| compound | symmetry | functional | phonon free energy at 1000 K [meV atom⁻¹] |
|---|---|---|---|
| AlCrO3 | P21/m | ML-r2SCAN+U | -127 |
| cubic niobium tantalum nitride (Nb3Ta2N) | P4132 | ML-r²SCAN | -338 |
| monoclinic ZrTeSe | C2/m | ML-r2SCAN+rVV10 | -455 |
| orthorhombic NiMnTi2S6O24 | Cmc21 | ML-r2SCAN+U | -154 |